Predictions of a model fitted to DFT for materials that may not exist:

| formula | space group | system | functional | remark | result |
|---|---|---|---|---|---|
| chalcopyrite LiGaSe2 | - | Va_Se, optimal growth conditions for forming the defect | ML-r2SCAN with HSE06 band edges | further charges may be stable | formation energy with Fermi level in mid gap 1.9 eV |
| Ca2MnWN4 | Pmn2_1, No. 31 | N_i, optimal growth conditions for forming the defect | ML-r2SCAN with HSE06 band edges | further charges may be stable | formation energy with Fermi level in mid gap 2.4 eV |
| Mg3CdSe4 | P-43m | Ge on Mg's site | an ML model of the study of a defect (r2SCAN+rVV10, against HSE06's band edges, with one trapped carrier's self-interaction removed) | further charges may be stable | defect's formation energy in mid-gap, under the growth that favours it 1.0 eV |
| thoreaulite (SnTa2O6) | - | N_O, optimal growth conditions for forming the defect | ML-r2SCAN with HSE06 band edges | further charges may be stable | formation energy with Fermi level in mid gap 1.4 eV |
| CaGa2O4 | P2_1/c, No. 14 | Dy_Ca, optimal growth conditions for forming the defect | ML-r2SCAN with HSE06 band edges | further charges may be stable | formation energy with Fermi level in mid gap -0.8 eV |
| Bi12SnO20 | I23 | Ru on Sn's site | an ML model of the study of a defect (r2SCAN, against HSE06's band edges) | further charges may be stable | defect's formation energy in mid-gap, under the growth that favours it -0.2 eV |
| Na2LiSb | P63/mmc | Li on Sb's site, in the growth that favours it most | ML-r2SCAN with HSE06 band edges | further charges may be stable | formation energy with Fermi level in mid gap 1.7 eV |
| CaGe2O5 | P-1 | Ca vacancy, in the growth that favours it most | ML-r2SCAN with HSE06 band edges | further charges may be stable | formation energy with Fermi level in mid gap 2.5 eV |
| Pb5W8O22 | P6_3/m, No. 176 | N_O, optimal growth conditions for forming the defect | ML-r2SCAN with HSE06 band edges | further charges may be stable | formation energy with Fermi level in mid gap 1.3 eV |
| Sr3P14 | P21/c | S on P's site, in the growth that favours it most | ML-r2SCAN with HSE06 band edges | further charges may be stable | formation energy with Fermi level in mid gap 1.9 eV |
| TcGaGe | Cmcm, No. 63 | Si_Ga, optimal growth conditions for forming the defect | ML-r2SCAN with HSE06 band edges | further charges may be stable | formation energy with Fermi level in mid gap 0.6 eV |
| Bi2Ti4O11 | C2/c | N on O's site, in the growth that favours it most | ML-r2SCAN with HSE06 band edges | further charges may be stable | formation energy with Fermi level in mid gap 2.8 eV |
| Mg8Hg3ZnS12 | P1, No. 1 | H_i | an ML model of the study of a defect (r2SCAN+rVV10, against HSE06's band edges) | further charges may be stable | defect's formation energy in mid-gap, under the growth that favours it 1.1 eV |
| ZnP2 | P2_1/c, No. 14 | Cl_i | an ML model of the study of a defect (r2SCAN, against HSE06's band edges) | further charges may be stable | defect's formation energy in mid-gap, under the growth that favours it 2.5 eV |
| Ru2Si3 | Pbcn, No. 60 | P_Si, optimal growth conditions for forming the defect | ML-r2SCAN with HSE06 band edges | further charges may be stable | formation energy with Fermi level in mid gap 0.4 eV |
| La3AgSiS7 | P6_3, No. 173 | P_Si, optimal growth conditions for forming the defect | ML-r2SCAN with HSE06 band edges | further charges may be stable | formation energy with Fermi level in mid gap -0.1 eV |
| Be2SnSiAs4 | I-4 | Al on Si's site | an ML model of the study of a defect (r2SCAN, against HSE06's band edges) | further charges may be stable | defect's formation energy in mid-gap, under the growth that favours it -0.2 eV |
| ordered Cd0.5Zn0.5Se | Pmn2_1, No. 31 | Pd_Zn, optimal growth conditions for forming the defect | ML-r2SCAN+rVV10 with HSE06 band edges | further charges may be stable | formation energy with Fermi level in mid gap 1.2 eV |
| YAl3(BO3)4 | R32, No. 155 | Mg_Y, optimal growth conditions for forming the defect | ML-r2SCAN with HSE06 band edges | further charges may be stable | formation energy with Fermi level in mid gap -0.6 eV |
| Ba3Al3Ga6IrO18 | Pc | interstitial Cu | an ML model of the study of a defect (r2SCAN, against HSE06's band edges) | further charges may be stable | defect's formation energy in mid-gap, under the growth that favours it 2.0 eV |
| ordered Mg0.25Cd0.75Se | P-43m, No. 215 | Sm_Cd, optimal growth conditions for forming the defect | ML-r2SCAN+rVV10 with HSE06 band edges | further charges may be stable | formation energy with Fermi level in mid gap 0.6 eV |
| Mg2TaN3 | Cmc2_1, No. 36 | Cl_i | an ML model of the study of a defect (r2SCAN, against HSE06's band edges) | further charges may be stable | defect's formation energy in mid-gap, under the growth that favours it 4.9 eV |
| LiAc2AgO4 | P4/mmm, No. 123 | Li_Ac, optimal growth conditions for forming the defect | ML-r2SCAN with HSE06 band edges | further charges may be stable | formation energy with Fermi level in mid gap 1.6 eV |
| AgHg2BS4 | Pmn2_1, No. 31 | Be_B, optimal growth conditions for forming the defect | ML-r2SCAN with HSE06 band edges | further charges may be stable | formation energy with Fermi level in mid gap 0.5 eV |